Surrogate-model predictions

| formula | method | remark | work of separation [J/m²] |
|---|---|---|---|
| orthorhombic ScGe$_2$ (001)/fcc Al (111) | ML-r2SCAN+rVV10 | - | 1.89 |
| γ-Sr$_2$GeSe$_4$ (100)/tetragonal CuGaS$_2$ (110) | ML-r2SCAN+rVV10 | - | 0.71 |
| orthorhombic Co$_2$Si (100)/cubic Sr$_3$SnO (110) | ML-r2SCAN+rVV10 | - | 1.76 |
| hexagonal BaAg$_5$ (0001)/wurtz-stannite Cu$_2$ZnSiS$_4$ (110) | ML-r2SCAN+rVV10 | this method failed a lab check: work of separation | 0.93 |
| I41md TaAs(001) on Pnma Ni3B(001) | ML-r2SCAN+rVV10 | - | 5.22 |
| orthorhombic Y$_3$Ge$_5$ (010)/cubic NaBr (100) | ML-r2SCAN+rVV10 | this method failed a lab check: work of separation | 0.39 |
| P63/mmc MoTe2(0001) on P42/mmc PtS(100) | ML-r2SCAN+rVV10 | - | 0.9 |
| CrB-type TaB (001)/rhombohedral LaCuO$_2$ (11-20) | ML-r2SCAN+rVV10 | this method failed a lab check: work of separation | 2.06 |
| C15 ZrW$_2$ (111)/cubic HfO$_2$ (111) | ML-r2SCAN+rVV10 | this method failed a lab check: work of separation | 2.03 |
| orthorhombic Ru$_2$Si (010)/cubic GaSb (110) | ML-r2SCAN+rVV10 | this method failed a lab check: work of separation | 2.41 |
| Cu(111) on SnO2-ended BaSnO3(001) (cubic perovskite structure) | ML-r2SCAN+rVV10 | this method failed a lab check: a work of adhesion's change between two substrates | 1.54 |
| Pm-3n Nb3Sn(100) on Fm-3m CdO(100) | ML-r2SCAN+rVV10 | this method failed a lab check: work of separation | 2.32 |